Estimated by a model fitted to DFT

Fd-3m LuRh2(100) on P4/mmm FePt(100) was studied in estimated r2SCAN+rVV10, where its ideal work of separation equals 3.88 J/m2.
P63/mmc Ta3AlC2(0001) on P6/mmm YbSi2(10-11) was studied in estimated r2SCAN+rVV10, where its ideal work of separation equals 3.62 J/m2.
TiSi2(111) (Fddd) covered by CaCu5-type ThIr5(10-10) was studied in estimated r2SCAN+rVV10, where its ideal work of separation equals 4.19 J/m2.
Within estimated r2SCAN+rVV10, P-3m1 NiTe2(0001) on P4mm PbTiO3(100) (remark: this method failed a lab check: work of separation) is found to have an ideal work of separation of 0.39 J/m2.
hexagonal ScB2(11-20) covered by hexagonal Zr(10-10) was studied in estimated r2SCAN+rVV10, where its ideal work of separation equals 4.2 J/m2.
hexagonal Co(10-10) covered by cubic Mo3Si(100) was studied in estimated r2SCAN+rVV10, where its ideal work of separation equals 4.04 J/m2.
tetragonal Nb4N5(100) covered by tetragonal Ta3B2(110) was studied in estimated r2SCAN+rVV10, where its ideal work of separation equals 3.89 J/m2.
Within estimated r2SCAN+rVV10, P63/mcm Hf5Ge3(0001) on F-43m InP(111)A (remark: this method failed a lab check: work of separation) is found to have an ideal work of separation of 2.61 J/m2.